Neural-network predictions (not first-principles results):

[ML-r2SCAN+rVV10] ThCuKSe2S (Cmcm): vibrational contribution to the free energy at 100 K = 19 meV per atom
[ML-r2SCAN] W3HfN4 (Pm-3m): vibrational contribution to the free energy at 100 K = 54 meV per atom
[ML-r2SCAN] Bi6SeO12 (P-1): vibrational contribution to the free energy at 100 K = 48 meV per atom
[ML-r2SCAN+rVV10] Cr2NiSe4 (Fd-3m): vibrational contribution to the free energy at 100 K = 29 meV per atom